# Neural-network predictions for real and hypothetical materials

With ML-r2SCAN+rVV10, we obtain for a neutral Ga vacancy in Ga3Te2S2 (C2/m) (Ga-rich) a formation energy of 0.46 eV.

Calculations on a neutral lanthanum-site vacancy (V_La) in monoclinic Ca2LaAg5S6 (C2/m) (La-rich) with ML-DFT-r2SCAN yield a formation energy of 8.40 eV.

Calculations on a neutral sulfur-site vacancy (v_S) in cubic NiVS (P213) (S-rich) with ML-DFT-r2SCAN yield a formation energy of 3.47 eV.

With ML-DFT-r2SCAN, we obtain for a neutral nitrogen-site vacancy (V_N) in orthorhombic Th3N4 (Pnma) (N-rich) a formation energy of 3.25 eV.

Calculations on a neutral oxygen-site vacancy (V_O) in orthorhombic HgBeO2 (Pna21) (O-rich) with ML-DFT-r2SCAN yield a formation energy of 2.18 eV.

With ML-r2SCAN+rVV10, we obtain for a neutral sulfur-site vacancy (V_S) in cubic Tl3TaS4 (I-43m) (S-rich) a formation energy of 3.45 eV.

Calculations on a neutral molybdenum-site vacancy (V_Mo) in trigonal MoRe2C (P-3m1) (Mo-rich) with ML-DFT-r2SCAN yield a formation energy of 2.25 eV.

Calculations on a neutral tungsten-site vacancy (V_W) in tetragonal WIn9Mg2 (P4/mmm) (W-rich) with ML-DFT-r2SCAN yield a formation energy of -0.37 eV.

Calculations on a neutral magnesium-site vacancy (V_Mg) in rhombohedral Mg3YIr8 (R3m) (Mg-rich) with ML-DFT-r2SCAN yield a formation energy of 2.63 eV.

With ML-DFT-r2SCAN, we obtain for a neutral chromium-site vacancy (V_Cr) in cubic CuInCr4P8 (F-43m) (Cr-rich) a formation energy of 3.35 eV.

With ML-r2SCAN+rVV10, we obtain for a neutral selenium-site vacancy (V_Se) in cubic RhSbSe (P213) (Se-rich) a formation energy of 3.54 eV.

With ML-DFT-r2SCAN, we obtain for a neutral Nb vacancy in NbTi3N4 (Pm-3m) (Nb-rich) a formation energy of 1.09 eV.

With ML-DFT-r2SCAN, we obtain for a neutral chromium-site vacancy (V_Cr) in hexagonal SrCrB3 (P63/mmc) (Cr-rich) a formation energy of 2.66 eV.

With ML-DFT-r2SCAN, we obtain for a neutral sulfur-site vacancy (V_S) in monoclinic RbCuTiS3 (P21/m) (S-rich) a formation energy of 2.48 eV.

With ML-DFT-r2SCAN, we obtain for a neutral Ho vacancy in HoSrGe (Pnma) (Ho-rich) a formation energy of 1.31 eV.

Calculations on a neutral N vacancy in Zr3AsN3 (P63/mcm) (N-rich) with ML-DFT-r2SCAN yield a formation energy of 2.70 eV.

With ML-r2SCAN+rVV10, we obtain for a neutral Al vacancy in Ba2Al2Te5 (Pc) (Al-rich) a formation energy of 2.75 eV.

Calculations on a neutral tellurium-site vacancy (V_Te) in rhombohedral Ge3Te4 (R-3m) (Te-rich) with ML-r2SCAN+rVV10 yield a formation energy of 0.85 eV.

Calculations on a neutral nitrogen-site vacancy (V_N) in monoclinic B17H15CdNO6 (C2/c) (N-rich) with ML-r2SCAN+rVV10 yield a formation energy of 4.48 eV.

Calculations on a neutral selenium-site vacancy (V_Se) in hexagonal ScTh3Se4 (P63/mmc) (Se-rich) with ML-r2SCAN+rVV10 yield a formation energy of 4.43 eV.

With ML-DFT-r2SCAN, we obtain for a neutral barium-site vacancy (V_Ba) in tetragonal Ba7SrFe2Si16Ni14 (I4/mmm) (Ba-rich) a formation energy of 2.87 eV.

Calculations on a neutral nitrogen-site vacancy (V_N) in orthorhombic Ba5Sr5Ag4N8 (I222) (N-rich) with ML-DFT-r2SCAN yield a formation energy of 0.53 eV.

Calculations on a neutral oxygen-site vacancy (V_O) in monoclinic Li2Al2W3TeO16 (P2) (O-rich) with ML-DFT-r2SCAN yield a formation energy of 1.87 eV.

Calculations on a neutral nitrogen-site vacancy (V_N) in trigonal KB5C7N4 (P3m1) (N-rich) with ML-DFT-r2SCAN yield a formation energy of 7.06 eV.